Estimated by a model fitted to DFT

An oxygen vacancy beside niobium at a gallium site in InGaZnO4 in P2/m (an ordered alloy) was studied in ML-HSE06, where its energy lowering upon pairing, Nb_Ga(+2) + v_O(0) → Nb_Ga–v_O(+2) equals -0.06 eV.
Cl occupying one O site and an empty Ge lattice site side by side in rutile GeO2 was studied in ML-estimated HSE06, where its binding energy at E_F = the conduction band's bottom equals 3.34 eV.